{"compound": "MgAuIn4", "space_group": "No. 51", "method": "ML-r²SCAN", "ħω_p (intraband, unscreened) [eV]": 5.94}
{"compound": "Si8H10I2", "space_group": "No. 15", "method": "ML-r2SCAN+rVV10 shifted to the HSE06 gap", "predicted onset–gap separation (E_onset − E_gap) [eV]": 0.181}